Q: What does ML-r2SCAN+rVV10 give for Rb2BeGeBr6 in R3?
A: The mean electron mass is 0.84 m_e.